HfSn2O6 (space group Pmn2_1), V_O^{0} defect, O-rich by ML-DFT-r2SCAN => formation energy 4.65 eV
Zn (space group P63/mmc), dilute Ir solute by ML-DFT-r2SCAN => heat of solution from its element -0.48 eV
double-layer NbTe2I2 by ML-r2SCAN+rVV10 (remark: this method failed a lab check) => work of separation 0.238 J/m²
Ag2SbAsS4 (space group Imma), (110) surface by ML-DFT-r2SCAN => work function 4.79 eV
MgCN2 (space group R-3m), F_N defect by ML-DD-RSH-CAM (remark: further charges may be stable) => transition level above valence band (0/-1) 4.94 eV
Ag2ZnSnS4(103) on a ZnTe(110) substrate by ML-r2SCAN+rVV10 (remark: this method failed a lab check) => work of separation 0.62 J/m²
Ti3Cu3Sb4 (space group I-43d) by ML-r2SCAN+rVV10 => predicted band gap 0.03 eV
CoReO3(SO4) (space group P2_1) by ML-r2SCAN+U+rVV10 => predicted band gap 2.88 eV
Hf3SnO8 (space group P2/c) by ML-DFT-HSE06 => predicted band gap 5.58 eV
LaBiOS2 (space group Pmn2_1) by ML-vdW-DF3-opt2 => formation energy -1.85 eV/atom
amorphous As25Se40Te35 by ML-r2SCAN+D3 (remark: a learned potential made the glass) => predicted gap without tail states 1.23 eV
TaAtS2Cl (space group Pbcm), O_Cl defect by ML-r2SCAN+rVV10 with HSE06 band edges (remark: further charges may be stable) => transition level above valence band (0/-1) 0.74 eV
Ca2N contact to 1L-SnS2 by ML-r2SCAN+rVV10 => unrelaxed work of separation 2.87 J/m²
CsRbTa2Cu4Se8 (space group P-1) by ML-r2SCAN and r2SCAN+rVV10 => electronic permittivity 5.35
CuMg2AlTe4 (space group I-42m) by ML-DFT-r2SCAN => mean linear thermal expansion at 300 K 7.6 ppm/K
amorphous Ta0.51Y0.28Si0.21OxNy (N/(N+O) = 0.4) by an ML model of a learned potential => density 6.09 g/cm³